Compound & Space group & Case & Theory & Remark & Trap level E$_{t}$ − E$_{v}$ (-/0) [eV] \\
\hline
triclinic CsSnSe$_{3}$ & P-1, no. 2 & $\mathrm{S_{Se}}$ center & ML-HSE06 & further charges may be stable & 2.09 \\
BaLu2O4 & Fd-3m & Zr on Lu's site & ML-DD-RSH-CAM & further charges may be stable & 6.19 \\
monoclinic Ag$_{2}$HgGeSeS$_{3}$ & Cm, no. 8 & $\mathrm{P_{Se}}$ center & ML-DD-RSH-CAM & further charges may be stable & 0.89 \\
KSrFe3O6 & C2221 & N on O's site & ML-HSE06 & further charges may be stable & 1.98 \\